Estimated by a model fitted to DFT

corundum (Al₂O₃), (v_O–Crᵢ) defect complex / ML-HSE06 / binding energy (positive if they attract) (v_O(-1) + Cr_i(-1) → v_O–Cr_i(-2)): 2.63 eV
Si, (Ag_Si–As_Si) defect complex / ML-HSE06 / binding energy (positive if they attract) (Fermi level at mid-gap): 0.84 eV
wurtzite ZnO (space group P63mc), B on Zn's site next to P on Zn's site / ML-HSE06 (remark: shallow levels aren't counted) / transition level above valence band (+4/+2): 1.37 eV
β-Ga₂O₃, (Mg_Ga–Gaᵢ) defect complex / estimated HSE06 / binding energy (positive if they attract) (between neutral defects): 4.17 eV
SnO (space group P4/nmm), Sb migration by the interstitial mechanism, tetragonal, charge +3 / ML-r2SCAN / migration barrier: 1.02 eV
h-BN, (Be_B–Sc_B) defect complex / ML-HSE06 / binding energy (positive if they attract) (Be_B(0) + Sc_B(+1) → Be_B–Sc_B(+1)): 1.3 eV
AlAs, (S_As–Fᵢ) defect complex / surrogate HSE06 (remark: shallow levels aren't counted) / transition level above valence band (+2/0): 0.14 eV
fluorite CaF₂, (Sc_Ca–Te_F) defect complex / ML-estimated HSE06 / binding energy (positive if they attract) (Sc_Ca(+1) + Te_F(+1) → Sc_Ca–Te_F(+2)): 0.25 eV